Cd4Te3S (Pmn21), S on Cd's site
functional: ML-HSE
remark: further charges may be stable
transition level above valence band (+1/0): 0.25 eV

trigonal Ba<sub>5</sub>V<sub>4</sub>O<sub>15</sub> (P-3m1), molybdenum substituting for vanadium (Mo<sub>V</sub>)
functional: ML-DD-RSH-CAM
remark: further charges may be stable
transition level above valence band (+1/0): 4.22 eV